According to ML-r²SCAN+rVV10, Cl10HfMo3 (#12) has an E(VB) − E(VB−1) in the spin channel of the valence-band maximum of 0.008 eV. At the ML-r²SCAN+U level, Ca12Co7AlO24 (P2) shows an E(VB) − E(VB−1) in the spin channel of the valence-band maximum of 0.012 eV. According to ML-r²SCAN+U, CoGeO12RhSc2Sr3 (#5) has an E(VB) − E(VB−1) in the spin channel of the valence-band maximum of 0.031 eV. According to ML-r²SCAN+U, B2MnO4 (#60) has an E(VB) − E(VB−1) in the spin channel of the valence-band maximum of 0.012 eV. At the ML-r²SCAN+U level, CoV3(TaO4)6 (P1) shows an E(VB) − E(VB−1) in the spin channel of the valence-band maximum of 0.012 eV. At the ML-r²SCAN+U level, CeUVO6 (P-31c) shows an E(VB) − E(VB−1) in the spin channel of the valence-band maximum of 0.005 eV. At the ML-DFT (r2SCAN) level, Sr5EuAt2H6Br4 (P-1) shows an E(VB) − E(VB−1) in the spin channel of the valence-band maximum of 0.007 eV. At the ML-r²SCAN+rVV10 level, Cl2NpS2 (#12) shows an E(VB) − E(VB−1) in the spin channel of the valence-band maximum of 0.050 eV. At the ML-r²SCAN+U level, Ni3O21Se2W4 (#16) shows an E(VB) − E(VB−1) in the spin channel of the valence-band maximum of 0.009 eV. According to ML-r²SCAN+rVV10, As4CuH10O16 (#2) has an E(VB) − E(VB−1) in the spin channel of the valence-band maximum of 0.431 eV. According to ML-DFT (r2SCAN), Sr2HoNpFe2O9 (P212121) has an E(VB) − E(VB−1) in the spin channel of the valence-band maximum of 0.006 eV. According to ML-r²SCAN+U, Co2Nb2O7 (#12) has an E(VB) − E(VB−1) in the spin channel of the valence-band maximum of 0.055 eV. According to ML-r²SCAN+rVV10, FeH22C24S2N2O4 (#3) has an E(VB) − E(VB−1) in the spin channel of the valence-band maximum of 0.340 eV. At the ML-r²SCAN+U level, Co3Cr4InO12 (#204) shows an E(VB) − E(VB−1) in the spin channel of the valence-band maximum of 0.005 eV. At the ML-DFT (r2SCAN) level, LaMnO6Sb (#8) shows an E(VB) − E(VB−1) in the spin channel of the valence-band maximum of 0.049 eV. According to ML-r²SCAN+rVV10, Cl4EuSr (#10) has an E(VB) − E(VB−1) in the spin channel of the valence-band maximum of 0.005 eV.